Neural-network predictions (not calculations):

KNb0.75Ta0.25O3/Sr0.5Ba0.5ZrO3 heterostructure (substrate: KNbO3(001))
functional: an ML model of a dielectric-dependent hybrid+SOC
remark: this method failed a lab check
hole barrier from the first layer into the second: 0.3 eV

SrYPrCo2ThO8 (space group P4mm)
functional: ML-r²SCAN+U
bulk modulus: 144 GPa